Estimated by a model fitted to DFT

Q: What does ML-estimated HSE06 give for a magnesium–niobium defect pair (Mg$_{Ga}$–Nb$_{Ga}$) in gallium(III) arsenide (remark: shallow levels aren't counted)?
A: The transition level above valence band (0/-1) is 1.01 eV.

Q: What does surrogate HSE06 give for a scandium–potassium defect pair (Sc$_{Hf}$–K$_{i}$) in hafnium zirconate (space group Pc, No. 7) (modeled as an ordered alloy) (remark: shallow levels aren't counted)?
A: The transition level above valence band (0/-2) is 5.49 eV.

Q: What does estimated HSE06 give for Ti on Ca's site next to a vacancy of F in CaF2 (space group Fm-3m) (remark: shallow levels aren't counted)?
A: The transition level above valence band (+1/0) is 7.58 eV.

Q: What does ML-predicted HSE06 give for interstitial F next to interstitial Na in 4H-SiC (space group P63mc) (remark: shallow levels aren't counted)?
A: The transition level above valence band (+2/0) is 0.57 eV.

Task: estimate the ML-predicted HSE06 result for an aluminum–scandium defect pair (Al$_{C}$–Sc$_{C}$) in cubic diamond (carbon) (remark: shallow levels aren't counted).
Answer: transition level above valence band (0/-1) 3.66 eV

Q: What does surrogate HSE06 give for a complex of a zirconium dopant on an indium site and a vanadium interstitial defect in bixbyite indium sesquioxide (remark: shallow levels aren't counted)?
A: The transition level above valence band (+3/+2) is 1.98 eV.

Task: estimate the ML-estimated HSE06 result for a tellurium–germanium defect pair (Te$_{Ge}$–Ge$_{i}$) in germanium (remark: shallow levels aren't counted).
Answer: transition level above valence band (+2/+1) 0.47 eV

Q: What does ML-predicted HSE06 give for a lutetium–sulfur defect pair (Lu$_{Mo}$–S$_{Mo}$) in molybdenite (molybdenum(IV) sulfide) (space group P6$_3$/mmc, No. 194) (remark: shallow levels aren't counted)?
A: The transition level above valence band (-1/-2) is 1.24 eV.

Task: estimate the ML-predicted HSE06 result for a gallium–vacancy defect pair (Ga$_{P}$–V$_{P}$) in indium(III) phosphide (remark: shallow levels aren't counted).
Answer: transition level above valence band (+3/+2) 0.04 eV

Q: What does estimated HSE06 give for P on Si's site next to Sn on Hf's site in HfSiO4 (space group I41/amd) (remark: shallow levels aren't counted)?
A: The transition level above valence band (-1/-3) is 6.1 eV.

Q: What does ML-estimated HSE06 give for a lithium–tin defect pair (Li$_{Al}$–Sn$_{Al}$) in alpha-aluminium oxide (space group R$\bar{3}$c, No. 167) (remark: shallow levels aren't counted)?
A: The transition level above valence band (+2/+1) is 0.37 eV.

Q: What does ML-estimated HSE06 give for Zr on Mg's site next to interstitial Be in MgO (space group Fm-3m) (remark: shallow levels aren't counted)?
A: The transition level above valence band (+4/+3) is 3.93 eV.

Task: estimate the surrogate HSE06 result for an oxygen–lithium defect pair (O$_{Hf}$–Li$_{i}$) in monoclinic hafnium dioxide (remark: shallow levels aren't counted).
Answer: transition level above valence band (-2/-3) 4.16 eV

Task: estimate the estimated HSE06 result for a chlorine–copper defect pair (Cl$_{O}$–Cu$_{i}$) in monoclinic gallia (remark: shallow levels aren't counted).
Answer: transition level above valence band (+3/+2) 1.49 eV